Properties predicted by machine learning for known or invented materials

Task: estimate the ML-DD-RSH-CAM result for Al_Ti in monoclinic TiSnO3 (P21/m, No. 11) (remark: further charges may be stable).
Answer: donor level (0/1+) above Ev 0.72 eV